# Approximate values from a learned model for possibly hypothetical materials

Ti$_{3}$SiC$_{2}$ in contact with ZnO(000-1) by ML-r²SCAN => interface energy -4.5 J/m²
ZrZn2 on BP(001) by ML-r²SCAN => interface energy 0.8 J/m²
Nb$_{3}$Os in contact with β-Ga$_{2}$O$_{3}$(001) by ML-r²SCAN => interface energy -0.4 J/m²
TaIr3 on AlGaN2(0001) by ML-r²SCAN => interface energy 2.1 J/m²
Nb on InGaP2(001) by ML-r²SCAN => interface energy -0.7 J/m²
Nb$_{3}$Ga in contact with CdTe(001) by ML-r²SCAN => interface energy 0.6 J/m²
Cr$_{3}$Ga in contact with SiGe(100) by ML-r²SCAN => interface energy 1.4 J/m²
ScSi on ZnO(10-10) by ML-r²SCAN => interface energy -3.1 J/m²